Values estimated by a neural network for materials that may not exist (not calculations):

crystal	symmetry	theory	result
orthorhombic VTiB₂	Amm2	ML-DFT-r2SCAN	density 5.04 g/cm³
Ba5ZnAu4	P4/mmm	ML-DFT-r2SCAN	transverse sound speed 1.36 km/s
monoclinic TlLa₅Te₈	C2/m	ML-r2SCAN+rVV10	Debye temperature of the mean phonon frequency 170 K
monoclinic Sc₄GeVSe₂	P2/m	ML-DFT-r2SCAN	interband ε2 (3 eV) 10.1
film of scandium monogermanide (010) on copper (100), coincidence cell 2	-	ML-r2SCAN+rVV10	contact potential -1.70 eV
tetragonal La₄Sc₃	I4/mmm	ML-DFT-r2SCAN	volume 32.2 Å³ per atom
triclinic Ba₉Y₆Mg₆Ni₄Pd₅	P1	ML-DFT-r2SCAN	states at the Fermi level 0.75 per eV per atom
Sc2WSe6	P212121	ML-DFT-r2SCAN	estimated least direct gap with spin-orbit coupling 0.46 eV
orthorhombic KBeSbSe₃	Cmcm	ML-r2SCAN+rVV10	electron density of states mass 0.67 m_e
tetragonal SrAs₄	P4₁2₁2	ML-r2SCAN+rVV10	longitudinal sound speed 3.27 km/s
orthorhombic Tb₂Sc₃MnAs₄P	C222	ML-DFT-r2SCAN	interband ε2 (1.5 eV) 12.1
trigonal SrLaZn₂Ga₂	P3̄m1	ML-DFT-r2SCAN	states at the Fermi level 0.460 per eV per atom